Estimated by a model fitted to DFT

Formula, Space group, Case, Functional, Remark, Result
corundum (Al2O3), -, C on O's site next to Na on Al's site, estimated HSE06, shallow levels aren't counted, 0/-2 ionization level above the VBM 4.22 eV
polar orthorhombic HfO2, -, Ta at a Hf site beside Cu substituting for Hf, estimated HSE06, shallow levels aren't counted, E(-6/-7) − E_VBM 5.88 eV
wurtzite GaN, P63mc, Ga on N's site next to interstitial O, ML-estimated HSE06, shallow levels aren't counted, 0/-1 charge-state transition energy above the VBM 2.66 eV
rhombohedral LaAlO3, R-3c, first-neighbour pair formed by a vacant O site and the Co_i defect, ML-HSE06, shallow levels aren't counted, +3/+2 ionization level above the VBM 3.16 eV
bixbyite In2O3, Ia-3, Si on O's site next to interstitial Ni, estimated HSE06, shallow levels aren't counted, thermodynamic +2/+1 level above the valence band 1.64 eV
4H-SiC, P63mc, S on C's site next to interstitial Cl, ML-estimated HSE06, shallow levels aren't counted, transition level above valence band (0/-1) 2.91 eV
diamond cubic Si, -, one Pd atom in place of a host Si atom and the Na_i defect on neighbouring sites, surrogate HSE06, shallow levels aren't counted, ε(+1/0) referenced to the valence band edge 0.52 eV
β-Ga2O3, -, Cu on Ga's site next to Hf on Ga's site, estimated HSE06, shallow levels aren't counted, location of ε(+1/0) above the valence band edge 1.31 eV
HfZrO4, Pc, "Mn_Hf-Ta_Hf complex, an ordered alloy", ML-predicted HSE06, shallow levels aren't counted, -3/-4 ionization level above the VBM 5.45 eV
zinc-blende SiGe, -, "Au_Ge substitution paired with a carbon atom occupying a silicon site, an ordered alloy", ML-estimated HSE06, shallow levels aren't counted, ε(+1/0) above the valence band maximum 0.03 eV
monoclinic ZrO2, P21/c, interstitial N with C at an interstitial site as its nearest neighbour, estimated HSE06, shallow levels aren't counted, +3/+1 ionization level above the VBM 2.83 eV
BN, F-43m, Ti-on-B substitution with substitutional Ga on the B site as its nearest neighbour, surrogate HSE06, shallow levels aren't counted, energy of the +1/0 transition above the valence band top 3.78 eV
zinc-blende GaAs, -, C in place of one As atom paired with P at a Ga site, estimated HSE06, shallow levels aren't counted, thermodynamic +1/0 level above the valence band 1.1 eV
β-Si3N4, -, C on N's site next to C on N's site, surrogate HSE06, shallow levels aren't counted, (+2/+1) level measured from the valence band maximum 0.85 eV
quartz-type GeO2, -, nearest-neighbor pair of substitutional yttrium on the germanium sublattice and lanthanum replacing a germanium atom, ML-predicted HSE06, shallow levels aren't counted, ε(0/-1) referenced to the valence band edge 2.2 eV
2H-AlN, -, Hf_Al-C_i pair, ML-estimated HSE06, shallow levels aren't counted, ε(+5/+3) − E_V 0.18 eV
diamond-cubic Ge, -, Pt_Ge-O_i complex, surrogate HSE06, shallow levels aren't counted, transition level above valence band (0/-1) 0.48 eV
α-quartz SiO2, P3221, Be on Si's site next to Ga on Si's site, estimated HSE06, shallow levels aren't counted, ε(-1/-2) − E_V 3.21 eV